Estimates from a network trained on simulations for materials that may not exist:

With ML-r2SCAN, quasi-harmonic to first order, we obtain for Ga₄VTi₄TaSc₂C₄ [P3̄m1, #164] an average linear CTE at 300 K (r2SCAN) of 8 ppm/°C.

Calculations on a-Zr₀.₆₇Y₀.₃₃O₁.₁₆N₀.₄₅ with ML-r2SCAN+rVV10 (remark: a learned potential made the glass) yield a formation energy of -3.1 eV per atom.

Calculations on the interface between Cu(111) and YOF(0001) (rhombohedral oxyfluoride structure) with ML-r2SCAN+rVV10 (remark: this method failed a lab check) yield a W_sep of 0.5 J m⁻².

Calculations on the ScRu–β-Ga₂O₃(2̄01) interface with ML-r2SCAN yield an interfacial energy per unit area (γ_int) of -2.3 J m⁻².

Calculations on the Ga₀.₉₃₇₅Al₀.₀₆₂₅As/Ga₀.₈₇₅In₀.₁₂₅P heterojunction, (001) orientation, at the in-plane lattice constant of AlAs₀.₈₇₅Sb₀.₁₂₅ with ML-HSE06+SOC (remark: this method failed a lab check) yield a ΔEv (Al₀.₀₆₂₅Ga₀.₉₃₇₅As relative to In₀.₁₂₅Ga₀.₈₇₅P) of 0.2 eV.

Calculations on a-GeO₂-Al₂O₃ (molar ratio 81.7:18.3) with ML-r2SCAN with HSE06's shift (remark: a learned potential made the glass; this method failed a lab check) yield an estimated band gap energy by the Tauc method of 4.5 eV.

Calculations on Tb5Cu2Bi [I4/mcm] with ML-r2SCAN yield a bulk modulus K of 60 GPa.

Calculations on Ni(001) on La-ended La2SiO5(010) (X1 oxyorthosilicate structure) with ML-r2SCAN+rVV10 (remark: this method failed a lab check) yield a W_sep of 1.3 J m⁻².

Calculations on amorphous Si68H28N4 at 2.060 g/cm³ with ML-r2SCAN+rVV10 (remark: a learned potential made the glass) yield a Young's modulus (Y) of 78 GPa.

Calculations on amorphous MgO-doped SiO₂ (24 mol% MgO) with an ML model of a learned potential yield a density of 2.3 g/cm³.

With ML-r2SCAN, we obtain for the (112̄3) surface of Y₄C₂Te [R3̄m, #166] an OH adsorption energy (r2SCAN) of -2.8 eV.

Calculations on the Zn₀.₆₂₅Mg₀.₃₇₅O/Al₀.₇₅In₀.₂₅N heterojunction, (101̄0) orientation, at the in-plane lattice constant of ZnO with ML-HSE06+SOC (remark: this method failed a lab check) yield a ΔEc (In₀.₂₅Al₀.₇₅N relative to Mg₀.₃₇₅Zn₀.₆₂₅O) of -0.1 eV.

Calculations on C₃₀H₄₀N₂O₂S₄ [P1̄, #2] with ML-r2SCAN+rVV10 yield an average electron effective mass of 5 m0.

With ML-r2SCAN, we obtain for MoNi3 on InP(110) an interfacial energy per unit area (γ_int) of 0.5 J m⁻².

Calculations on Fm-3m ThO2(111) on P4mm BaTiO3(110) with ML-r2SCAN+rVV10 with HSE06 band edges yield a ΔEv (ThO₂ relative to BaTiO₃) of 0.1 eV.

With ML-r2SCAN, we obtain for an isolated Cu impurity in bcc indium metal an impurity solution energy relative to its pure element of 0.7 eV.

Calculations on the interface between Ni(001) and WO₃(001) (monoclinic tungsten trioxide structure) with ML-r2SCAN+rVV10 with HSE06 band edges yield an n-type barrier height of 0.2 eV.

With ML-r2SCAN with HSE06's shift, we obtain for a-TeO₂-SnO₂-Al₂O₃ (molar ratio 44.6:41.1:14.3) (remark: a learned potential made the glass; this method failed a lab check) an estimated band gap energy by the Tauc method of 3.4 eV.

With ML-r2SCAN on a learned potential's paths, we obtain for Sr diffusion via vacancies in Sr₃YC₂N₄F₅ [Cm, #8] (ion charge: 2, path: the easiest) a migration energy ΔEm of 0.9 eV.

With ML-r2SCAN+rVV10, we obtain for a-Al₀.₆₉Hf₀.₁₈Si₀.₁₃O₁.₂₇N₀.₂₆ (remark: a learned potential made the glass) a Young's modulus (Y) of 158 GPa.

Calculations on InAl₃Zn₂O₈ [R3̄m, #166] with ML-HSE06 yield an optical dielectric constant of 3.3.

With ML-HSE06, we obtain for W₁₂Sc₇AuO₄₈ [P1, #1] an estimated band gap of 2.6 eV.

Calculations on La₂SiO₅(010) [P2₁/c] covered by SiC₂N₄(100) [Pn3̄m] with ML-r2SCAN+rVV10 (remark: this method failed a lab check) yield a W_sep of 1.3 J m⁻².

Calculations on the (02-21) surface of CuFe3 [R-3m] with ML-r2SCAN yield a surface energy of 2.2 J m⁻².

Calculations on the Cu vacancy (V_Cu) in CuBSeS [Cc, #9] with ML-DD-RSH-CAM (remark: further charges may be stable) yield an ε(0/−) − Ev of 0.1 eV.

With ML-r2SCAN, we obtain for Zr4Si8SbMo6Au5 [Fm-3m] an estimated band gap of 0.0 eV.

With ML-r2SCAN with HSE06's shift, we obtain for amorphous B55Hf40Si5 oxide (remark: a learned potential made the glass; this method failed a lab check) an estimated band gap energy by the Tauc method of 6.1 eV.

Calculations on Sn₉Zn₃Se₈S₄ [P1, #1] (temperature: 300) with ML-r2SCAN yield a mean κ_lat at 300 K with no phonon–isotope scattering (r2SCAN phonon BTE) of 1.1 W/mK.

Calculations on the CdS(101̄0) [P6₃mc]/SrTiO₃(100) [Pm3̄m] heterointerface with ML-r2SCAN+rVV10 with HSE06 band edges yield a ΔEv (CdS relative to SrTiO₃) of 1.3 eV.

Calculations on CoSb₃As₆O₂₄ [P1, #1] with ML-HSE06 yield an estimated band gap of 3.4 eV.

Calculations on In0.3125Ga0.6875As/Al0.1875Ga0.8125As0.125P0.875 on GaAs(001) with ML-HSE06+SOC (remark: this method failed a lab check) yield a ΔEc (Al₀.₁₈₇₅Ga₀.₈₁₂₅As₀.₁₂₅P₀.₈₇₅ relative to In₀.₃₁₂₅Ga₀.₆₈₇₅As) of 0.3 eV.

With ML-r2SCAN, we obtain for Ti₄SiC₃ MAX phase a room-temperature resistivity of 21 μΩ·cm.